These calculated values have been blurred a little, so none is exact.

Here the trap level Et − Ev (+1/0) for a Mg atom occupying a Si lattice site adjacent to a Mg atom occupying a Si lattice site in 4H-SiC (remark: Mg_Si–Mg_Si can rearrange into a lower defect) is given by approximate HSE06 hybrid DFT as 0.22 eV.
For an O atom occupying a N lattice site adjacent to a C atom occupying a B lattice site in cubic BN (F-43m), approximate HSE06 hybrid DFT gives the trap level Et − Ev (0/-1) as 5.8 eV.
For a Sc atom occupying a Ga lattice site adjacent to a P atom occupying a N lattice site in hexagonal GaN, we find the approximate HSE06 hybrid DFT trap level Et − Ev (+1/0) to be about 0.26 eV.
For reference, the approximate r2SCAN meta-GGA trap level Et − Ev (-2/-4) for a Si monovacancy adjacent to a Zr atom occupying a Si lattice site in α-quartz SiO2 (P3_221) (remark: Zr_Si–v_Si(-2) can rearrange into a lower defect; Zr_Si–v_Si(-2) may not be converged; Zr_Si–v_Si(-4) can rearrange into a lower defect; Zr_Si–v_Si(-4) has rearranged away from the named sites; Zr_Si–v_Si(-4) may not be converged; Zr_Si–v_Si can rearrange into a lower defect) is about 5.36 eV.
We report the approximate PBE0 trap level Et − Ev (0/-2) for a P atom occupying a Si lattice site adjacent to a B atom occupying a Si lattice site in β-Si3N4 (P6_3/m) as 4.6 eV.
